| Formula | Symmetry | Functional | Shear modulus [GPa] |
|---|---|---|---|
| Ba4Ca4CoNi6Pt | C2 | ML-DFT (r2SCAN) | 14 |
| Sr2Nb2O5N | #125 | ML-DFT (r2SCAN) | 104 |
| CaLa3EuMg3Ti8 | #36 | ML-DFT (r2SCAN) | 23 |
| Cd5Se4 | R-3m | ML-r2SCAN+rVV10 | 15 |